## amorphous Se₃₈As₃₃Al₁₅Sb₁₄
ML-r2SCAN+D3 results
remark: a learned potential made the glass
estimated Eg excluding tail states: 1.53 eV

## Tl₂BaSnTe₄ [#114]
ML-DFT-r2SCAN results
average electron effective mass: 0.41 m0

## ZrGaSi [Pnma], (001) surface
ML-DFT-r2SCAN results
work function Φ: 4.27 eV

## ordered LaAs₀.₂₅P₀.₇₅ [#221], (111) slab
ML-r2SCAN+rVV10 results
E_surf: 1.33 J/m²

## Pnma ZrPtGe(001) on P63/mmc BN(0001)
ML-r2SCAN+rVV10 with HSE06 band edges results
remark: this method failed a lab check
electron barrier height: 2.56 eV

## Cs₆Ca₁₅Mg₂Ga₅F₁₂ [#115]
ML-DFT-HSE06 results
estimated electronic band gap: 0.00 eV

## Ti₂CrSi₂ [#166]
ML-DFT-r2SCAN results
shear modulus: 95 GPa

## two-layer In₂Si₄O₁₁
ML-r2SCAN+rVV10 results
remark: this method failed a lab check
interlayer separation energy: 0.312 J/m²

## SnHg₆As₈O₁₇ [#14]
ML-GW (G0W0@r2SCAN) results
estimated electronic band gap: 3.48 eV

## Zr3TiSnSb7 [P4/mbm]
ML-DFT-r2SCAN results
E_form: -0.52 eV atom⁻¹

## Ag [#194], single tungsten impurity atom
ML-DFT-r2SCAN results
impurity solution energy relative to its pure element: 3.33 eV

## Ag(111)/CuAl2-structured Ni₂B(101) interface
ML-r2SCAN+rVV10 results
remark: this method failed a lab check
work of separation (WoS): 2.76 J/m²